Surrogate-model predictions for known or invented materials

Mg2TaIr8 [C2/m]; ML-r²SCAN; permittivity at 633 nm (ε1) -1.6